Crystal & Method & Interface energy per unit area [J/m²] \\
\hline
BP (110) contacted by TiCu2Al & ML-r²SCAN & 1.5 \\
Ga2AsP (001) contacted by Lu & ML-r²SCAN & -3.4 \\
c-BN (110) contacted by Bi & ML-r²SCAN & 3.4 \\
InGaP2 (001) contacted by TaRu & ML-r²SCAN & 0.3 \\
c-BN (110) contacted by ScRh3 & ML-r²SCAN & 3.2 \\
GaP (001) contacted by ZrB2 & ML-r²SCAN & 1.4 \\
Si (110) contacted by YRh5 & ML-r²SCAN & -3.3 \\
3C-SiC (001) contacted by ScAg & ML-r²SCAN & 1.2 \\
SiGe (001) contacted by Ti3AlC2 & ML-r²SCAN & -0.6 \\
AlGaN2 (10-10) contacted by Mn5Si3 & ML-r²SCAN & 3.2 \\
BP (110) contacted by Rh & ML-r²SCAN & 0.1 \\
InGaAs2 (110) contacted by Mg2Er & ML-r²SCAN & -1.3 \\
YPd3 on Ge(111) & ML-r²SCAN & 0.1 \\
diamond (110) contacted by ErSb & ML-r²SCAN & 4.3 \\
O-terminated diamond (111) contacted by PdGe & ML-r²SCAN & -2.1 \\
F-terminated diamond (001) contacted by TaRu & ML-r²SCAN & -2.0 \\
Cd2SeTe (001) contacted by ScNi & ML-r²SCAN & -0.6 \\
CdTe (001) contacted by LuSi & ML-r²SCAN & 0.0 \\
GaSb (001) contacted by Hf & ML-r²SCAN & 0.0 \\
Ga2AsSb (001) contacted by IrSi & ML-r²SCAN & 1.2 \\
AuGa2 on BAs(001) & ML-r²SCAN & 0.6 \\
diamond (001) contacted by K & ML-r²SCAN & 4.6 \\
AlGaSb2 (001) contacted by Pt3Sn & ML-r²SCAN & -0.6 \\
GaP (001) contacted by VP & ML-r²SCAN & 1.5 \\
ZnO (0001) contacted by Zr2Ga & ML-r²SCAN & -5.3 \\
Ni2B on Si(110) & ML-r²SCAN & 0.3 \\
CdS (000-1) contacted by Sc5Sn3 & ML-r²SCAN & -1.8 \\
SnP3 on 4H-SiC(000-1) & ML-r²SCAN & 1.4 \\
BeTe (001) contacted by HfGa2 & ML-r²SCAN & 0.8 \\
H-terminated diamond (111) contacted by AuGa & ML-r²SCAN & -0.3 \\
4H-SiC (0001) contacted by ScRe2 & ML-r²SCAN & 0.8 \\
ZnTe (001) contacted by ScNiSi & ML-r²SCAN & 0.4 \\